{"formula": "Ca₃Cs₄F₁₀", "sg": "#64", "xc": "ML-r²SCAN", "electron effective mass m* [m_e]": 0.51}
{"formula": "amorphous Si75Al19B6 oxynitride with 50% N", "xc": "ML-r2SCAN+rVV10", "remark": "a learned potential made the glass", "formation energy per atom [eV per atom]": -1.94}
{"formula": "Ag₅Ru₆Si", "sg": "#71", "xc": "ML-r²SCAN", "bare plasma frequency ω_pl [eV]": 3.87}
{"formula": "HLiMg₂O₇S₂", "sg": "#164", "xc": "ML-r²SCAN", "electron effective mass m* [m_e]": 1.82}
{"formula": "C₃Hf₂Pb₂", "sg": "#166", "xc": "ML-r²SCAN", "resistivity ρ at 300 K [μΩ-cm]": 24.1}
{"formula": "Si-La-Y-Sc-O glass (cation ratio Si:La:Y:Sc = 70:14:11:5)", "xc": "ML-r²SCAN", "remark": "a learned potential made the glass", "formation energy per atom [eV per atom]": -3.16}
{"formula": "SiGe(110) contacted by RhSn₂", "xc": "ML-r²SCAN", "interfacial energy [J/m²]": 0.71}
{"formula": "Al₅CoTi", "sg": "#123", "xc": "ML-r²SCAN", "predicted bandgap [eV]": 0.00}
{"formula": "Zn2PdSi2", "sg": "P63", "xc": "ML-r²SCAN", "bulk elastic modulus [GPa]": 110}
{"formula": "Sb-Te-As-Se glass (26 at.% Te, 13 at.% As and 10 at.% Se, balance Sb)", "xc": "ML-r2SCAN with HSE06's shift", "remark": "a learned potential made the glass; this method failed a lab check", "predicted E_Tauc [eV]": 0.42}
{"formula": "cobalt(0001) on zinc fluoride (100) (rutile type)", "xc": "ML-r2SCAN+rVV10 with HSE06 band edges", "barrier height Φ_Bn [eV]": 1.90}
{"formula": "ScBr2Cl", "sg": "C2/m", "xc": "ML-r2SCAN+rVV10", "modulus of elasticity in shear [GPa]": 9.7}
{"formula": "Se-Lu-Nb-As glass (34 at.% Lu, 23 at.% Nb and 8 at.% As, balance Se)", "xc": "ML-r2SCAN+rVV10", "remark": "a learned potential made the glass", "mass density ρ_m [g/cc]": 8.61}
{"formula": "Au₃Ba₄S₃SiSn₃", "sg": "#2", "xc": "ML-r²SCAN", "formation energy [eV per atom]": -1.19}
{"formula": "InNa₃O₈P₂", "sg": "#12", "xc": "ML-r²SCAN", "ε(0)": 9.6}
{"formula": "FeOs₂", "sg": "#227", "case": "(111) surface", "xc": "ML-r²SCAN", "surface energy per unit area [J/m²]": 2.82}